These calculated values have been blurred a little, so none is exact.

We report the approximate HSE06 E_bind for neutral pair from neutral constituents (positive means attraction) for an As–Bi defect pair (AsGe–BiGe) in diamond-cubic germanium (Fd-3m) as about -0.17 eV.
Evaluating the E_bind for neutral pair from neutral constituents (positive means attraction) for a C–Sn defect pair (CO–SnSi) in low quartz (silica) with approximate HSE06 gives about 0.8 eV.
For a B–vacancy defect pair (BSi–VO) in sinoite (disilicon dinitride oxide), we find the approximate HSE06 E_bind for neutral pair from neutral constituents (positive means attraction) to be 2.99 eV.
Note that the approximate HSE06 E_bind for neutral pair from neutral constituents (positive means attraction) for a C–H defect pair (C_S–H_i) in 2H-tungsten disulfide (P6_3/mmc) is 3.38 eV.
In this work, the E_bind for neutral pair from neutral constituents (positive means attraction) for a Ga–Ga defect pair (GaSn–GaSn) in alpha-tin monoxide at the approximate HSE06 level is 0.86 eV.
Our approximate HSE06 estimate of the E_bind for neutral pair from neutral constituents (positive means attraction) for a F–Ge defect pair (FO–GeLa) in hexagonal lanthanum oxide (P-3m1) (remark: a level of F_O(0) may be missing) is 2.27 eV.
According to approximate HSE06, the E_bind for neutral pair from neutral constituents (positive means attraction) for Mo on In's site next to Sn on In's site in bixbyite In2O3 (Ia-3) equals -0.53 eV.
The E_bind for neutral pair from neutral constituents (positive means attraction) obtained with approximate HSE06 for an Al–Ti defect pair (AlSi–TiSi) in 4H-silicon carbide (remark: a level of Al_Si(0) may be missing) is about -0.11 eV.
Within the approximate HSE06 approximation, the E_bind for neutral pair from neutral constituents (positive means attraction) for a Ta–H defect pair (Ta_Zr–H_i) in monoclinic zirconia takes the value 2.5 eV.
In approximate HSE06, the E_bind for neutral pair from neutral constituents (positive means attraction) associated with a Mg–P defect pair (MgC–PC) in cubic diamond (carbon) is about 4.68 eV.
Note on a Mg–N defect pair (MgSc–NO) in cubic scandium oxide (Ia-3): E_bind for neutral pair from neutral constituents (positive means attraction) with approximate HSE06 is about 1.21 eV.
Our approximate HSE06 estimate of the E_bind for neutral pair from neutral constituents (positive means attraction) for a Si–vacancy defect pair (SiGa–VIn) in CuAu-type In0.5Ga0.5As (ordered alloy) (remark: Si_Ga–v_In can rearrange into a lower defect; v_In can rearrange into a lower defect) is about 1.30 eV.
The predicted E_bind for neutral pair from neutral constituents (positive means attraction) for P on C's site next to Ti on Si's site in 4H-SiC (P63mc), using approximate HSE06, is about 1.3 eV.
What does approximate HSE06 give for the E_bind for neutral pair from neutral constituents (positive means attraction) of a Re–vacancy defect pair (ReW–VSe) in 2H-tungsten diselenide (remark: the donor level of Re_W is probably too deep)? 0.45 eV.
